{"formula": "AgCaVO4", "sg": "Pnma", "case": "(110) surface, from the bulk band edges", "xc": "ML-r2SCAN", "CBM depth below vacuum [eV]": 3.68}
{"formula": "Li3 S2 Sc3 Se4(021) slab", "sg": "Pmmn, #59", "case": "from the bulk band edges", "xc": "ML-r²SCAN+rVV10", "CBM depth below vacuum [eV]": 4.05}
{"formula": "Fr3ScF6", "sg": "P21/c", "case": "(001) surface, from the bulk band edges", "xc": "ML-HSE06", "CBM depth below vacuum [eV]": -0.42}
{"formula": "tantalum trisulfide (TaS₃)", "sg": "P1̄, #2", "case": "(102̄) surface, from the bulk band edges", "xc": "ML-HSE06", "CBM depth below vacuum [eV]": 4.39}
{"formula": "ordered KInAlP₂O₉H(001) slab", "sg": "P1̄, #2", "case": "from the bulk band edges", "xc": "ML-HSE06", "CBM depth below vacuum [eV]": 1.75}
{"formula": "Al1 Cr1 O6 Y1(101̄) slab", "sg": "P1̄, #2", "case": "from the bulk band edges", "xc": "ML-HSE06", "CBM depth below vacuum [eV]": 5.12}
{"formula": "gallium phosphide (GaP)", "sg": "F4̄3m, #216", "case": "(110) surface, from the bulk band edges", "xc": "ML-HSE06", "CBM depth below vacuum [eV]": 3.45}
{"formula": "Ga3 S5 Tl1(010) slab", "sg": "C2/m, #12", "case": "from the bulk band edges", "xc": "ML-r2SCAN", "CBM depth below vacuum [eV]": 3.49}
{"formula": "BeGa2Te4", "sg": "I-4", "case": "(110) surface, from the bulk band edges", "xc": "ML-r²SCAN+rVV10", "CBM depth below vacuum [eV]": 4.27}
{"formula": "Rb2Si2O5", "sg": "C2/c", "case": "(131) surface, from the bulk band edges", "xc": "ML-r2SCAN", "CBM depth below vacuum [eV]": 0.66}
{"formula": "hurlbutite (CaBe₂(PO₄)₂)", "case": "(010) surface, from the bulk band edges", "xc": "ML-r2SCAN", "CBM depth below vacuum [eV]": 0.88}
{"formula": "magnesium silicon arsenide (MgSiAs₂)", "sg": "Pna2₁, #33", "case": "(110) surface, from the bulk band edges", "xc": "ML-HSE06", "CBM depth below vacuum [eV]": 3.28}
{"formula": "Mg1 Ni1 O2(001) slab", "sg": "I4₁/amd, #141", "case": "from the bulk band edges", "xc": "ML-HSE06", "CBM depth below vacuum [eV]": 0.85}
{"formula": "sodium antimony disulfide (NaSbS₂)", "sg": "C2/c, #15", "case": "(110) surface, from the bulk band edges", "xc": "ML-HSE06", "CBM depth below vacuum [eV]": 2.83}
{"formula": "Cu1 F4 Na2(111) slab", "sg": "Cmmm, #65", "case": "from the bulk band edges", "xc": "ML-r2SCAN", "CBM depth below vacuum [eV]": 3.71}
{"formula": "In1 O3 V1(101̄0) slab", "sg": "P6₃/mmc, #194", "case": "from the bulk band edges", "xc": "ML-r²SCAN+U", "CBM depth below vacuum [eV]": 3.56}
{"formula": "Ba2NdLuO6", "sg": "C2/m", "case": "(10-1) surface, from the bulk band edges", "xc": "ML-HSE06", "remark": "4f levels left out", "CBM depth below vacuum [eV]": 1.33}
{"formula": "NaCoAsO4", "sg": "P-1", "case": "(100) surface, from the bulk band edges", "xc": "ML-r²SCAN+U", "CBM depth below vacuum [eV]": 3.04}
{"formula": "Ba2 Co1 F12 Zn2(001) slab", "sg": "P1̄, #2", "case": "from the bulk band edges", "xc": "ML-r²SCAN+U", "CBM depth below vacuum [eV]": 6.97}
{"formula": "GeH₁₂C₃Se₂N₃F₂(110) slab", "sg": "Cmc2₁, #36", "case": "from the bulk band edges", "xc": "ML-r²SCAN+rVV10", "CBM depth below vacuum [eV]": 2.90}
{"formula": "C1 Ca3 Ge6 Si1(201) slab", "sg": "P2/m, #10", "case": "from the bulk band edges", "xc": "ML-r2SCAN", "CBM depth below vacuum [eV]": 3.18}
{"formula": "H2 O1 Sn2(001) slab", "sg": "P1̄, #2", "case": "from the bulk band edges", "xc": "ML-HSE06", "CBM depth below vacuum [eV]": 3.10}
{"formula": "ordered In₀.₂Al₀.₈As(010) slab", "sg": "Imm2, #44", "case": "from the bulk band edges", "xc": "ML-r²SCAN+rVV10", "CBM depth below vacuum [eV]": 3.68}
{"formula": "Fe2 O14 Sr1 V4(112) slab", "sg": "P1̄, #2", "case": "from the bulk band edges", "xc": "ML-r²SCAN+U", "CBM depth below vacuum [eV]": 5.52}